Machine-learning estimates, not calculations

| crystal | case | theory | binding energy (positive if they attract) (between neutral defects) [eV] |
|---|---|---|---|
| zinc-blende ZnSe | nearest-neighbor pair of P on the Se site and In at a Zn site | estimated HSE06 | 2.93 |